Machine-learning estimates, not calculations

| formula | space group | case | theory | remark | result |
|---|---|---|---|---|---|
| HfO2 | P21/c | Fe substituting Hf and migrating via a Hf vacancy carrying total charge -3, monoclinic | surrogate HSE06 | - | migration barrier 3.05 eV |
| HfSiO4 | I41/amd | complex of a La_Hf substitution and rhenium on the hafnium site | surrogate HSE06 | shallow levels aren't counted | E_C − ε(-4/-5) 0.01 eV |
| diamond cubic Si | - | C atom at an interstitial site paired with an extra, interstitial Cl atom | ML-predicted HSE06 | - | binding energy evaluated at mid-gap 1.71 eV |
| beta-Ga2O3 | C2/m | C in place of one Ga atom next to substitutional S on the O sublattice | ML-estimated HSE06 | - | binding energy (positive if they attract) (C_Ga(+1) + S_O(0) → C_Ga–S_O(+1)) 1.08 eV |
| 4H-SiC | - | N substituting for Si paired with a Nb atom occupying a C site | ML-HSE06 | - | binding energy (positive if they attract) (N_Si(0) + Nb_C(0) → N_Si–Nb_C(0)) 2.95 eV |
| alpha-Al2O3 | R-3c | complex of substitutional Cl on the O site and substitutional P on the Al site at nearest-neighbour separation | ML-predicted HSE06 | - | energy released by the reaction Cl_O(-1) + P_Al(-4) → Cl_O–P_Al(-5) 2.82 eV |
| w-AlN | - | Mo atom occupying an Al site beside a Li_Al substitution | ML-estimated HSE06 | - | binding energy when E_F lies at the conduction band's bottom -0.67 eV |
| α-quartz SiO2 | - | nearest-neighbour configuration of Sr at a site normally held by Si and an extra O atom between lattice sites | estimated HSE06 | - | binding energy (positive if they attract) (between neutral defects) 2.63 eV |
| monoclinic ZrO2 | - | complex of the S_O substitutional defect and an interstitial O atom at nearest-neighbour separation | ML-estimated HSE06 | - | binding energy (positive if they attract) (between neutral defects) 1.53 eV |
| hexagonal La2O3 | - | hafnium in place of one lanthanum atom beside silver in place of one lanthanum atom | ML-estimated HSE06 | shallow levels aren't counted | 0/-1 level relative to the VBM 1.17 eV |
| 2H-MoS2 | - | complex of an arsenic atom occupying a molybdenum site and substitutional tungsten on the molybdenum sublattice | ML-estimated HSE06 | shallow levels aren't counted | 0/-1 level, VBM-referenced 0.28 eV |
| wurtzite GaN | - | single Ga vacancy directly beside an extra Be atom between lattice sites | ML-HSE06 | shallow levels aren't counted | ε(+1/0) measured down from the conduction band edge 2.59 eV |
| zinc-blende GaP | - | nearest-neighbor pair of an iron atom occupying a gallium site and beryllium on the gallium site | surrogate HSE06 | shallow levels aren't counted | -1/-2 charge-state transition energy above the VBM 1.23 eV |
| rhombohedral LaAlO3 | - | single Ca atom replacing La in the first coordination shell of a single Ti atom replacing Al | estimated HSE06 | shallow levels aren't counted | 0/-1 ionization level above the VBM 4.2 eV |
| bulk 2H-WS2 | - | C_i-C_i complex | ML-predicted HSE06 | - | binding energy associated with C_i(0) + C_i(0) → C_i–C_i(0) 3.91 eV |
| BN | F-43m | C at a N site paired with an extra, interstitial Ni atom | ML-HSE06 | - | binding energy of the pair in charge state 0 1.64 eV |